Estimates for ideal, clean interfaces

Compound & Method & Remark & Interfacial work of separation [J/m^2] \\
\hline
lithium(110)/thorium mononitride (111) interface & estimated r²SCAN+rVV10 & - & 1.74 \\
P-3m1 BaMg2As2(10-11) on R-3m NaLuS2(10-14) & estimated r²SCAN+rVV10 & - & 0.55 \\
platinum(001) bonded to wolframite-structured magnesium tungstate (010) & estimated r²SCAN+rVV10 & this method failed a lab check: a work of adhesion's change between two substrates & 0.76 \\
cadmium(0001) bonded to delafossite-structured PtCoO2(11−20) & estimated r²SCAN+rVV10 & this method has passed no lab check, and failed one on pairs that react & 1.79 \\
niobium phosphide (103)/trinickel boride (011) interface & estimated r²SCAN+rVV10 & - & 3.94 \\
R-3 CaPtF6(01-12) on Pnma LaFeO3(100) & estimated r²SCAN+rVV10 & - & 1.24 \\
Ti2AlC(0001)/rubidium tetrafluoroaluminate (001) interface & estimated r²SCAN+rVV10 & this method failed a lab check: work of separation & 0.05 \\
P42/mnm TiO2(100) on I41/amd LuPO4(100) & estimated r²SCAN+rVV10 & - & 0.48 \\
Co2Al9(101)/copper germanide (001) interface & estimated r²SCAN+rVV10 & - & 2.54 \\
CaTi2O4(001)/nickel arsenide (10-10) interface & estimated r²SCAN+rVV10 & - & 1.81 \\
rhodium(001) bonded to MnP-structured iridium monosilicide (011) & estimated r²SCAN+rVV10 & this method has passed no lab check, and failed one on pairs that react & 4.23 \\
calcium(111)/Ti9Se2(100) interface & estimated r²SCAN+rVV10 & - & 1.83 \\
ruthenium dioxide (110)/bismuth oxyiodide (001) interface & estimated r²SCAN+rVV10 & this method failed a lab check: work of separation & 0.37 \\
silver(111)/nickel monosilicide (001) interface & estimated r²SCAN+rVV10 & - & 2.26 \\
Pmmn Ag3Sn(100) on P-6m2 ZrTe(11-20) & estimated r²SCAN+rVV10 & - & 1.33 \\
Au(001) on Sr-ended SrSnO3(010) (orthorhombic perovskite structure) & estimated r²SCAN+rVV10 & this method failed a lab check: a work of adhesion's change between two substrates & 0.96 \\
rhodium(110)/Bi2Te2Se(0001) interface & estimated r²SCAN+rVV10 & this method failed a lab check: work of separation & 1.87 \\
potassium iodide (110)/RbDyS2(0001) interface & estimated r²SCAN+rVV10 & - & 0.24 \\
LaRh(010)/HgCdTe2(001) [zincblende (100)] interface & estimated r²SCAN+rVV10 & this method failed a lab check: work of separation & 1.63 \\
Pnma MoGe2(001) on R-3m KPrTe2(0001) & estimated r²SCAN+rVV10 & this method failed a lab check: work of separation & 0.51 \\
Cmcm ZrSi(010) on Pna21 ZnGeN2(100) & estimated r²SCAN+rVV10 & this method failed a lab check: work of separation & 2.27 \\
molybdenum(110)/CsS(010) interface & estimated r²SCAN+rVV10 & this method failed a lab check: work of separation & 1.42 \\
calcium chromate (100)/antimony triiodide (0001) interface & estimated r²SCAN+rVV10 & - & 0.25 \\
yttrium platinum antimonide (100)/bismuth dioxide (11-1) interface & estimated r²SCAN+rVV10 & - & 2.44 \\